Approximate values from a learned model for possibly hypothetical materials.

ML-r2SCAN+rVV10 run on Sc11LaSb3Te4Se [#3] finished: shear modulus G = 41.1 GPa
ML-r2SCAN run on LaYPd4 [Cmcm], (131) surface finished: WF = 3.49 eV
ML-r2SCAN+rVV10 on a learned potential's paths run on CdCu2GeTe4 [#82], copper vacancy hopping, path: the easiest finished: migration energy ΔE_m = 0.91 eV
ML-HSE06 run on Se3BeCoS7 [#173] finished: predicted bandgap energy = 0.29 eV
ML-r2SCAN run on Cu2GeTe3 [Cc], (010) surface, from the bulk band edges finished: ionization potential (IP) = 4.65 eV
ML-r2SCAN run on AgPd5Au6 [#71] finished: compression modulus = 163 GPa
ML-r2SCAN+U run on VSbO5 [C2/c] finished: direction-averaged coefficient of linear thermal expansion (CLTE) at 300 K = 5.2 10⁻⁶/K
ML-r2SCAN+rVV10 run on glassy Si0.8P0.13Li0.07O1.96 (remark: a learned potential made the glass) finished: tensile modulus = 63 GPa
ML-r2SCAN+rVV10 with HSE06 band edges run on NaCl(100)/Ga2Te5(101) finished: VBM of the film relative to the substrate = -2.59 eV
ML-r2SCAN+rVV10 run on glassy SiYCaOxNy (Si:Y:Ca = 63:22:15, O:N = 53:47) (remark: a learned potential made the glass) finished: formation energy = -2.33 eV per atom
ML-r2SCAN+rVV10 with HSE06 band edges run on Sc(0001)/TiO2(101) (anatase type) stack finished: n-SBH = 0.03 eV
ML-r2SCAN run on Ta3Ho2GdC6 [#71] finished: direction-averaged coefficient of linear thermal expansion (CLTE) at 300 K = 6.7 10⁻⁶/K
ML-r2SCAN run on amorphous Al59Ti27Ta14 oxide (remark: a learned potential made the glass) finished: DC dielectric constant = 14.3
ML-r2SCAN+rVV10 run on amorphous Zr41Nb34Bi25 oxide (remark: a learned potential made the glass) finished: formation energy = -2.88 eV per atom
ML-r2SCAN+rVV10 with HSE06 band edges run on Rh(111) on Ta2O5(100) (B-type pentoxide structure) finished: n-SBH = 1.21 eV
ML-r2SCAN run on O-terminated diamond(001)–Pd3Sn interface finished: interface energy = -0.55 J m⁻²
ML-r2SCAN run on BaCuGe2S4 [Cmcm] finished: ħω_p = 2.25 eV
ML-BEEF-vdW, on RPBE's structures run on Th3Tl3Si26Sn3 [#71], (100)-oriented surface finished: BEEF-vdW hydrogen adsorption energy E_ads = -0.35 eV
ML-RPBE run on TiZn6PoPd2Pt [#6], (110)-oriented surface finished: RPBE ΔE_ads(*N) = -0.24 eV
ML-r2SCAN+rVV10 run on glassy Pb0.41Zr0.29Nb0.22Bi0.08O1.66 (remark: a learned potential made the glass) finished: density = 6.64 g cm⁻³
ML-r2SCAN run on largely disordered LaMo on amorphous ZrO2 (remark: a learned potential made the glass) finished: unrelaxed W_ad = 4.01 J m⁻²
ML-r2SCAN run on Al2Ni2SbPd7 [#12] finished: intrinsic resistivity at 300 K = 17.1 uOhm cm
ML-r2SCAN run on Pd18Bi3AlMn4Y [#123] finished: ΔE_f = -0.48 eV per atom
ML-r2SCAN+U and HSE06 run on NiZr2O5 [P21/c] finished: static k value = 19.7